Surrogate-model predictions

* BaBr2(100)/Mg2V2O7(010): ML-predicted r²SCAN+rVV10 work of separation 0.7 J/m²